# Output of a DFT surrogate for possibly hypothetical materials

ML-r2SCAN shifted to the HSE06 gap run on Rb3Sr2Ca2Tl3F14 (#13) finished: birefringence at 589 nm = 0.0110
ML-r2SCAN shifted to the HSE06 gap+SOC run on Ho2O2(WO3) (#39) finished: birefringence at 589 nm = 0.29
ML-r2SCAN+U shifted to the HSE06 gap run on Cs2LiCoO4 (#70) finished: birefringence at 589 nm = 0.28
ML-r2SCAN+U shifted to the HSE06 gap run on CuBa2(PO4)2 (P21/c) finished: birefringence at 589 nm = 0.044
ML-r2SCAN shifted to the HSE06 gap run on BiAl3O6 (#29) finished: birefringence at 589 nm = 0.047
ML-r2SCAN shifted to the HSE06 gap run on Sr2KF7 (#15) finished: birefringence at 589 nm = 0.59
ML-r2SCAN+rVV10 shifted to the HSE06 gap run on Cr6H4Cl3CsTl2O3 (#11) finished: birefringence at 589 nm = 0.26
ML-r2SCAN+U shifted to the HSE06 gap run on K2Li4Fe2O5 (#136) finished: birefringence at 589 nm = 0.0216
ML-r2SCAN shifted to the HSE06 gap+SOC run on Na4SrBi2 (R-3m) finished: birefringence at 589 nm = 0.210
ML-r2SCAN+U+rVV10 shifted to the HSE06 gap run on BaBCl5 (#9) finished: birefringence at 589 nm = 0.034
ML-r2SCAN shifted to the HSE06 gap run on Ba2C7O16 (#117) finished: birefringence at 589 nm = 0.088
ML-r2SCAN shifted to the HSE06 gap run on Al4SiO8 (#62) finished: birefringence at 589 nm = 0.0169
ML-r2SCAN+U shifted to the HSE06 gap run on Co(IO3)4 (P21) finished: birefringence at 589 nm = 0.138
ML-r2SCAN shifted to the HSE06 gap run on Cs6ZnO4 (#186) finished: birefringence at 589 nm = 0.027
ML-r2SCAN+rVV10 shifted to the HSE06 gap run on C10F10ClNO3 (#4) finished: birefringence at 589 nm = 0.33
ML-r2SCAN shifted to the HSE06 gap run on BaCoIO6 (P312) finished: birefringence at 589 nm = 0.122